Surrogate-model predictions

formula	space group	case	method	remark	result
α-Al2O3	-	complex of Li in place of one Al atom and an extra, interstitial N atom	ML-estimated HSE06	shallow levels aren't counted	ε(+1/0) referenced to the valence band edge 1.39 eV
zinc-blende GaAs	F-43m	substitutional Re on the Ga site and substitutional As on the Ga site side by side	surrogate HSE06	shallow levels aren't counted	position of the +1/0 level above the VBM 0.79 eV
cubic GaSb	-	Sb vacancy directly beside F on the Sb sublattice	ML-predicted HSE06	shallow levels aren't counted	+1/-1 ionization level above the VBM 0.44 eV
hafnon, HfSiO4	-	Ag_Hf substitutional defect and the Al_Si substitutional defect on neighbouring sites	ML-predicted HSE06	shallow levels aren't counted	energy of the -1/-2 transition above the valence band top 1.23 eV
HfZrO4	Pc	Sc substituting for Hf and Ba occupying one Hf site side by side, an ordered alloy	surrogate HSE06	shallow levels aren't counted	0/-1 charge-state transition energy above the VBM 1 eV
β-Ga2O3	-	interstitial N directly beside Sn occupying one Ga site	ML-HSE06	shallow levels aren't counted	thermodynamic charge transition level (+1/0) from the valence band 2.21 eV
Si-I	-	Co_i defect in the first coordination shell of an empty Si lattice site	estimated HSE06	shallow levels aren't counted	transition level above valence band (0/-1) 0.68 eV
diamond-cubic Ge	-	nearest-neighbor pair of a S atom occupying a Ge site and Au at a Ge site	estimated HSE06	shallow levels aren't counted	transition level above valence band (0/-1) 0.54 eV